Compound	Symmetry	Theory	Position of the lowest plasmon resonance [eV]
Mo4N5	I4/m, No. 87	ML-DFT-r2SCAN	13.9